| formula | symmetry | theory | bulk modulus B_0 [GPa] |
|---|---|---|---|
| TaInS2 | R-3m, No. 166 | ML-r2SCAN+rVV10 | 62 |
| Ca4Ag | C2/m, No. 12 | ML-r²SCAN | 20.8 |
| Ba2Zn3TlGa4 | P-4m2 | ML-r²SCAN | 50.8 |
| CeRh2Co | P4/mmm, No. 123 | ML-r²SCAN | 157 |
| FeCr2Cu | P6_3/mcm, No. 193 | ML-r²SCAN | 121 |
| PdN2F2 | C2/m | ML-r2SCAN+rVV10 | 20.1 |
| Mn4ZnCdSiPd5 | Cm, No. 8 | ML-r²SCAN | 128 |
| Zr4Al4Ge7 | I4/mmm, No. 139 | ML-r²SCAN | 113 |
| ZrCo2Ge3 | I4/mmm, No. 139 | ML-r²SCAN | 156 |
| NaBiGaNbO6 | R3, No. 146 | ML-r2SCAN+U | 121 |
| NiAl3SiN5 | P-3m1, No. 164 | ML-PBEsol | 212 |
| Ti6Tl2Ga4Bi11As3 | P6/mmm, No. 191 | ML-r2SCAN+rVV10 | 41.4 |
| ordered Sb2Se0.75S2.25 | P-1, No. 2 | ML-r2SCAN+rVV10 | 26.0 |
| SmYbS3 | R3c, No. 161 | ML-r2SCAN+rVV10 | 73 |
| Ta11Nb | Cmmm, No. 65 | ML-r²SCAN | 198 |
| Sr3SnS4 | R3m, No. 160 | ML-r2SCAN+rVV10 | 46.4 |